## Zn2ZrBa4Cu in #139
ML-r2SCAN results
predicted energy gap including spin-orbit interaction: 0.0 eV

## LiCePo2 in #166
ML-r2SCAN+rVV10 shifted to the HSE06 gap results
predicted onset energy in excess of the band gap Eg: 0.36 eV

## CsHPdBr6 in #8
ML-r2SCAN+rVV10 shifted to the HSE06 gap results
optical anisotropy Δn in the long-wavelength limit: 0.3

## BaZn2O3 in #197, absolute temperature 300 K
ML-r2SCAN results
lattice component of thermal diffusivity: 1.1 mm²/s

## GaIrBr6 in C2
ML-r2SCAN+rVV10 shifted to the HSE06 gap results
optical birefringence at 589 nm: 0.12

## Ba3InTi2O9 in #164
ML-r2SCAN results
interband contribution to ε2 at 1.25 eV: 0.37

## HfAl2 in #187
ML-r2SCAN results
ρλ product along the best axis: 37 ×10⁻¹⁶ Ω m²

## Sc2VAl3 in #166
ML-r2SCAN results
reflectance dip wavelength: 523 nm